| crystal | symmetry | theory | predicted VBM–CBM gap [eV] |
|---|---|---|---|
| MnBi2MgTi2O9 | P1, No. 1 | ML-HSEsol | 2.99 |